Surrogate-model predictions for materials that may not exist (not simulated directly).

Compound & Symmetry & Case & Method & Result \\
\hline
LiNi3Al2(01-12) surface & P-3m1 & - & an ML model of the study of adsorption in HSE06+D4 (starting from r2SCAN+rVV10's structures) & energy of adsorption of oxygen from D4-corrected HSE06 -1.00 eV \\
SrPtIn3(110) surface & Pnma & - & ML-RPBE & H adsorption energy (RPBE) -0.06 eV \\
ScNbCu2Bi2(11-20) surface & R3m & - & an ML model of the study of adsorption in HSE06+D4 (starting from r2SCAN+rVV10's structures) & CO adsorption energy (HSE06+D4) -2.27 eV \\
SrMg2As2(110) surface & P4/nmm & - & an ML model of the study of adsorption in HSE06 (starting from r2SCAN's structures) & OH adsorption energy (HSE06) -0.42 eV \\
Sr4SnP & P4/mmm & (001) surface & an ML model of the study of adsorption in HSE06+D4 (starting from r2SCAN's structures) & energy of adsorption of oxygen from D4-corrected HSE06 -1.86 eV \\
Ti21Si8Ge8W3(001) surface & Pmm2 & - & an ML model of the study of adsorption in HSE06 (starting from r2SCAN's structures) & HSE06 ΔE_ads(O) -2.23 eV \\
Os4Fe3(11-28) surface & P6/mmm & - & ML-RPBE & C adsorption energy (RPBE) 1.00 eV \\
Ga3Ge7(321) surface & Im-3m & - & an ML model of the study of adsorption in HSE06+D4 (starting from r2SCAN's structures) & energy of adsorption of oxygen from D4-corrected HSE06 0.02 eV \\